Estimates for ideal, clean interfaces

| Formula | Theory | Remark | Interfacial work of separation [J/m2] |
|---|---|---|---|
| YSi(001) (Cmcm) on a Sc2S3(001) (Fddd) substrate | ML-r²SCAN+rVV10 | this method failed a lab check: work of separation | 1.5 |
| I-42d CdSiAs2(101) on I-42m Cu2CdGeTe4(001) | ML-r²SCAN+rVV10 | - | 0.6 |
| CuAu3(110) (Pm-3m) on a WTe2(001) (Pmn21) substrate | ML-r²SCAN+rVV10 | - | 1 |
| Pb(100) (Fm-3m) on a Bi2SiO5(100) (Cmc21) substrate | ML-r²SCAN+rVV10 | this method failed a lab check: work of separation | 0.6 |
| FePt(101) (P4/mmm) on a Ge(110) (Fd-3m) substrate | ML-r²SCAN+rVV10 | this method failed a lab check: work of separation | 2.5 |
| DyH2(111) (Fm-3m) on a Pt2Si(100) (I4/mmm) substrate | ML-r²SCAN+rVV10 | - | 2.7 |
| Na2Se(111) (Fm-3m) on a Ta2O5(100) (C2/c) substrate | ML-r²SCAN+rVV10 | - | 0.5 |
| LaRh2(111) (Fd-3m) on a MgAu(111) (Pm-3m) substrate | ML-r²SCAN+rVV10 | - | 2.2 |